Approximate values from a learned model for known or invented materials:

At the ML-r2SCAN+D3 level, amorphous As33S67 (remark: a learned potential made the glass) shows a formation energy of -0.03 eV/atom. At the ML-r2SCAN+D3 level, a-As58Te27Se15 (remark: a learned potential made the glass) shows a formation energy of 0.10 eV/atom. According to ML-r2SCAN+D3, a-Se73Ga27 (remark: a learned potential made the glass) has a formation energy of -0.33 eV/atom. At the ML-r2SCAN+D3 level, amorphous Ge54As5Te41 (remark: a learned potential made the glass) shows a formation energy of 0.07 eV/atom. At the ML-r2SCAN+D3 level, amorphous As10Y8Te82 (remark: a learned potential made the glass) shows a formation energy of -0.01 eV/atom. At the ML-r2SCAN level, a-Ta2O5-SiO2-TiO2-SrO (molar ratio 30.7:54.9:9.2:5.2) (remark: a learned potential made the glass) shows a formation energy of -2.97 eV/atom. According to ML-r2SCAN, a-La0.65Si0.35O0.91N0.51 (remark: a learned potential made the glass) has a formation energy of -2.67 eV/atom. At the ML-r2SCAN+D3 level, a-Se39S23Si16Ge11Sb11 (remark: a learned potential made the glass) shows a formation energy of -0.35 eV/atom.